Neural-network predictions for known or invented materials (not calculations).

I4/m Nb4N5(001) on P63/mmc Zr(10-11) was studied in ML-r²SCAN+rVV10, where its ΔΦ (Nb4N5 relative to Zr) equals -0.7 eV.